| Crystal | Symmetry | System | Method | Remark | Result |
|---|---|---|---|---|---|
| Nb₂NiB₂ (niobium nickel boride) | Immm | - | ML-r²SCAN | - | electron-phonon resistivity at 300 K 22.5 μΩ cm |
| 2L-Ta₂Ge₃Te₅ | - | - | ML-r2SCAN+rVV10 | this method failed a lab check | interfacial work of separation 0.348 J/m2 |
| Cs2Rb3KH6 | C2/m | (100) surface | ML-r2SCAN+rVV10 | - | surface energy 0.23 J/m2 |
| In₀.₅Al₀.₅As₀.₆₈₇₅P₀.₃₁₂₅/Ga₀.₃₇₅Al₀.₆₂₅Sb heterostructure, strained to InAs (110) | - | - | ML-HSE06+SOC | this method failed a lab check | CBO (Al₀.₆₂₅Ga₀.₃₇₅Sb − In₀.₅Al₀.₅As₀.₆₈₇₅P₀.₃₁₂₅) 0.79 eV |